formula & functional & remark & hole barrier from the first layer into the second layer [eV] \\
\hline
InAs$_{0.0625}$P$_{0.9375}$/In$_{0.0625}$Al$_{0.5}$Ga$_{0.4375}$As$_{0.375}$Sb$_{0.625}$ heterojunction, coherently strained to (110)-oriented InAs$_{0.6875}$P$_{0.3125}$ & ML-HSE06 + SOC & this method failed a lab check & -0.6 \\
InAs/In$_{0.25}$Al$_{0.125}$Ga$_{0.625}$As heterojunction, coherently strained to (001)-oriented ZnS & ML-HSE06 + SOC & this method failed a lab check & 0.3 \\
Zn$_{0.75}$Mg$_{0.25}$Te/GaSb heterojunction, coherently strained to (001)-oriented In$_{0.8125}$Ga$_{0.1875}$Sb & ML-HSE06 + SOC & this method failed a lab check & -0.9 \\
In$_{0.25}$Al$_{0.75}$P/In$_{0.25}$Ga$_{0.75}$As heterojunction, coherently strained to (001)-oriented GaSb & ML-HSE06 + SOC & this method failed a lab check & -0.6 \\
Si$_{0.8125}$Ge$_{0.125}$Sn$_{0.0625}$/Si heterojunction, coherently strained to (001)-oriented Si & ML-HSE06 + SOC & this method failed a lab check & 0.4 \\
AlAs0.6875P0.3125/Al0.625Ga0.375P on Al0.9375Ga0.0625As(001) & ML-HSE06 + SOC & this method failed a lab check & 0.0 \\
AlAs/Hg$_{0.3125}$Zn$_{0.625}$Mg$_{0.0625}$S heterojunction, coherently strained to (110)-oriented Zn$_{0.4375}$Mg$_{0.5625}$S & ML-HSE06 + SOC & this method failed a lab check & 0.9 \\
In$_{0.0625}$Al$_{0.9375}$Sb/In$_{0.375}$Ga$_{0.625}$As$_{0.25}$Sb$_{0.75}$ heterojunction, coherently strained to (001)-oriented InP & ML-HSE06 + SOC & this method failed a lab check & -0.3 \\
Al0.8125Ga0.1875As/GaAs0.6875P0.3125 on In0.375Al0.625As(110) & ML-HSE06 + SOC & this method failed a lab check & -0.4 \\
In$_{0.375}$Ga$_{0.625}$As$_{0.6875}$Sb$_{0.3125}$/In$_{0.3125}$Al$_{0.6875}$As heterojunction, coherently strained to (001)-oriented Al$_{0.625}$Ga$_{0.375}$Sb & ML-HSE06 + SOC & this method failed a lab check & 0.4 \\
Cd0.375Mg0.625S/Al0.25Ga0.75As0.8125Sb0.1875 on GaAs(001) & ML-HSE06 + SOC & this method failed a lab check & -2.2 \\
Ge/In$_{0.875}$Al$_{0.125}$P heterojunction, coherently strained to (001)-oriented In$_{0.3125}$Al$_{0.6875}$P & ML-HSE06 + SOC & this method failed a lab check & 1.0 \\